These notes report only estimates from a machine-learned model of what the named methods would give, not calculations or measurements. Some random noise has been added.

For a system consisting of the nearest-neighbour pair of the Mn-on-Al substitution and one F atom in an interstitial position in zinc-blende AlAs (remark: all defects neutral), the ML-estimated HSE06 pairwise binding energy is 0.8 eV.
For a system consisting of a pair of adjacent defects in ZrO2 comprising the Mo interstitial and substitutional Ti on the Zr site, the ML-estimated HSE06 binding energy (cost of moving the two defects far apart, all species neutral) is about 1.2 eV.
The ML-estimated HSE06 result for the binding energy (drop in energy from two distant neutral defects to one neutral pair) of As on the Cd sublattice and a single Zn interstitial in adjacent positions in the zinc-blende CdTe lattice is about 1.9 eV.
The ML-estimated HSE06 result for the binding energy (neutral pair relative to its separate neutral parts, positive if bound) of one Ni atom in an interstitial position trapped at a vacant O site in TiO2 (I41/amd) is about 0.68 eV.
Next is one Ni atom in place of a host Ge atom and the H_O substitutional defect on neighbouring sites in rutile GeO2, where ML-estimated HSE06 puts the pair stabilization energy (energy saved by combining two neutral defects into a neutral complex) at 0.86 eV.
ML-estimated r2SCAN puts the relaxed separation work for the Au(111)-on-TiSi2(001) (C49 structure) interface carrying a sheet density of 8.4e14 Cl atoms per cm² (remark: not checked against measurements) at 0.09 J/m².
Evaluating the interfacial work of separation (both surfaces relaxed, impurity retained by the one that binds it more strongly) for Sn(100)/MoSi-ended Mo3Si(001) (A15 structure) with an amount of Cl equivalent to 1.30 ML between film and substrate (remark: this method has passed no lab check, and failed one on pairs that react) with ML-estimated r2SCAN+rVV10 gives about 1.4 J/m2.
The segregation energy (dopant energy at the best interface site minus that inside the semiconductor) that ML-estimated r2SCAN assigns to the Pt interstitial at the plane of contact between ScGe (CrB type) and Si(110) (remark: an idealized interface) is -1.9 eV.
For reference, the ML-estimated HSE06 pair stabilization energy (energy saved by combining two neutral defects into a neutral complex) for Ge on a host lattice site as a nearest neighbour of an interstitial Zr atom in silicon is 0.3 eV.
With the ML-estimated r2SCAN functional, the best-site segregation energy for the Au_i defect in the interfacial region of Zn/SiGe(001) (remark: an idealized interface) works out to -2.9 eV.
Within the ML-estimated HSE06 approximation, the neutral-pair binding energy for substitutional Br on the Ge site and a single Hf atom replacing Ge side by side in germanium takes the value 2.8 eV.
Method: ML-estimated HSE06; property: defect-pair binding energy (all species neutral, positive for attraction); structure: the 1NN complex of interstitial Fe with one Te atom in place of a host S atom in bulk 2H-WS2; value: 0.12 eV.
For the interface segregation energy (lowest-energy interface site minus semiconductor bulk site) for one Ni atom in an interstitial position sitting between the C49-TiSi2 film and the SiGe(001) surface (remark: an idealized interface), the ML-estimated r2SCAN value is -1.67 eV.
ML-estimated r2SCAN+rVV10 puts the relaxed interfacial work of separation for a film of Pt(111) on TiSi-ended Mn5Si3-type Ti5Si3(0001) with an amount of F equivalent to 0.86 ML at the interface (remark: this method has passed no lab check, and failed one on pairs that react) at 0.4 J/m².
With the ML-estimated r2SCAN functional, the interface segregation energy for one Mg atom in place of a host Si atom at the Os/SiGe(001) interface (remark: an idealized interface) works out to -2.4 eV.
For reference, the ML-estimated r2SCAN relaxed work of separation (cost per unit area of detaching the film, with the impurity on the more favourable face) for Pt(111) on MgGa2O4(001) (spinel structure) with 3.6 B atoms per square nanometre between them (remark: not checked against measurements) is about 1.1 J/m2.
The segregation energy (negative when the best interface site is more stable than a site inside the semiconductor) for one Nb atom in an interstitial position sitting between the Mo8P5 film and the Si(111) surface (remark: an idealized interface), according to ML-estimated r2SCAN, is -2.3 eV.
The table lists the ML-estimated HSE06 pairwise binding energy for WS2 (P63/mmc) with an interstitial W atom sitting right next to Ta substituting for W (remark: all defects neutral) as 1.13 eV.
